These calculated values have been blurred a little, so none is exact

We ran approximate r2SCAN on Fe migration by the interstitial mechanism in Si2N2O in Cmc21 (orthorhombic, charge 0, unpaired electrons: 2) and found that its kinetic barrier to long-range diffusion (along [0 0 1]) is 0.43 eV.
We ran approximate HSE06 on In migration by the vacancy mechanism in Si in Fd-3m (diamond-cubic, on Si's site, paired with a vacancy of Si, charge 0, unpaired electrons: 1) and found that its migration energy (in all three dimensions) is 2.1 eV.
We ran approximate r2SCAN on interstitially diffusing Cr carrying total charge +2 in ZnSe (zinc-blende, unpaired electrons: 4) and found that its rate-limiting migration barrier (in all three dimensions) is 0.95 eV.
We ran approximate r2SCAN on interstitially diffusing Li [+1] in bixbyite In2O3 and found that its rate-limiting migration barrier (in all three dimensions) is 0.29 eV.
When the +2 state of the interstitial Ni atom in rhombohedral YOF (unpaired electrons: 2) is calculated with approximate r2SCAN (remark: In r2SCAN the search met a form with two or more host atoms on other elements' sites, 2.5 eV under the path's top), the diffusion barrier (within the (0 0 1) plane) is 2.56 eV.
We ran approximate r2SCAN on Zn interstitial [+2] in 3C-SiC and found that its migration barrier (in all three dimensions) is 1.59 eV.
When diffusing Br interstitials with charge +1 in bulk 2H-WS2 is calculated with approximate HSE06, the migration energy (within the (0 0 1) plane) is 0.29 eV.
When In migration by the interstitial mechanism in BN in P63/mmc (hexagonal, charge +1) is calculated with approximate r2SCAN, the migration energy (within the (0 0 1) plane) is 0.05 eV.
We ran approximate r2SCAN on the +1 state of diffusing Cr interstitials in InP (zinc-blende, unpaired electrons: 5) and found that its migration barrier (in all three dimensions) is 0.79 eV.
When Ru in interstitial configuration, q = +2 in ZnS (zinc-blende) is calculated with approximate r2SCAN (remark: If the spin changes on the way, to 2 unpaired electrons, the barrier in r2SCAN in the smaller cell could be as low as 1.80 eV; If the spin changes on the way, to 4 unpaired electrons, the barrier in r2SCAN could be as low as 1.71 eV; If the spin changes on the way, to 4 unpaired electrons, the barrier in HSE06 could be as low as 1.87 eV), the migration enthalpy (in all three dimensions) is 2.56 eV.
We ran approximate HSE06 on N_int, q = -3 in Sc2O3 in Ia-3 (bixbyite) (remark: In r2SCAN a form with the displaced host atom further from the guest, or the host further rearranged, lies up to 0.3 eV below the lowest compact form) and found that its migration barrier (in all three dimensions) is 2.22 eV.
We ran approximate HSE06 on S interstitial in charge state 0 in rutile GeO2 and found that its migration energy (along [0 0 1]) is 1.03 eV.
We ran approximate r2SCAN on Co migration by the interstitial mechanism in ZrO2 in P21/c (monoclinic, charge +2, unpaired electrons: 1) (remark: If the spin changes on the way, to 3 unpaired electrons, the barrier in r2SCAN could be as low as 2.90 eV; If the spin changes on the way, to 3 unpaired electrons, the barrier in HSE06 could be as low as 2.59 eV) and found that its activation energy for migration (along [1 0 1]) is 3.25 eV.
We ran approximate r2SCAN on the 0 state of He on interstitial sites in HfO2 (polar orthorhombic) and found that its migration barrier (along [0 0 1]) is 1.29 eV.
We ran approximate r2SCAN on Br(i) [-1] in diamond (remark: r2SCAN's barrier changed by +0.36 eV from the smaller supercell to the larger, so it may not be converged in the cell's size) and found that its kinetic barrier to long-range diffusion (in all three dimensions) is 5.74 eV.
When Te on Ge moving with a neighbouring V_Ge carrying total charge -2 in Ge (diamond-cubic) is calculated with approximate r2SCAN, the long-range migration barrier (in all three dimensions) is 1.2 eV.
When vacancy-mediated Li diffusion in MgO in Fm-3m (rock-salt, on Mg's site, paired with a vacancy of Mg, charge -3) is calculated with approximate HSE06 (remark: The guest and the vacancy have formal charges of one sign, so they may repel, and be kept together only by the definition), the migration barrier (in all three dimensions) is 1.13 eV.
We ran approximate r2SCAN on Au_i [+1] in MoS2 in P63/mmc (bulk 2H) (remark: r2SCAN's barrier changed by -0.11 eV from the smaller supercell to the larger, so it may not be converged in the cell's size) and found that its migration enthalpy (within the (0 0 1) plane) is 0.05 eV.
We ran approximate r2SCAN on migration of interstitial gold in ZrSiO4 in I41/amd (zircon-type, charge +1) and found that its activation energy for migration (along [0 0 1]) is 0.12 eV.
When Ru interstitial [+2] in AlAs in F-43m (zinc-blende) is calculated with approximate HSE06 (remark: At the highest saddle the closed shell isn't the lowest electronic state; If the spin changes on the way, to 2 unpaired electrons, the barrier in r2SCAN in the smaller cell could be as low as 2.23 eV; If the spin changes on the way, to 4 unpaired electrons, the barrier in r2SCAN could be as low as 2.14 eV; If the spin changes on the way, to 4 unpaired electrons, the barrier in HSE06 could be as low as 2.14 eV), the rate-limiting migration barrier (in all three dimensions) is 2.3 eV.
When Au migration by the interstitial mechanism in WSe2 in P63/mmc (bulk 2H, charge +1) is calculated with approximate r2SCAN (remark: r2SCAN's barrier changed by -0.12 eV from the smaller supercell to the larger, so it may not be converged in the cell's size), the migration enthalpy (within the (0 0 1) plane) is 0.56 eV.